Provenance: each value below was estimated by a machine-learned model emulating the named method, and none was calculated or measured. Some random noise has been added.

For the binding energy (positive if they attract) (between neutral defects) of the La–O complex (La_In–Oᵢ) in CuAu-type InGaAs₂ (ordered alloy structure), ML-predicted HSE06 yields about 0.90 eV.
In ML-predicted HSE06, the binding energy (energy released on pairing) for neutral defects associated with substitutional H on the As site adjacent to a Mo interstitial defect in Al1 As1 is 2.1 eV.
Based on ML-predicted HSE06, the Eb for neutral pair from neutral constituents (isolated defects minus complex) for the vacancy-oxygen pair (Va_S–O_i) in zinc blende ZnS (F-43m, No. 216) is estimated at 5.4 eV.
With the ML-predicted HSE06 functional, the Eb (neutral pair from neutral constituents, isolated defects minus complex) for the complex formed by an interstitial Co atom and an interstitial Zr atom (Co_i–Zr_i) in 2H-MoS2 works out to 0.9 eV.
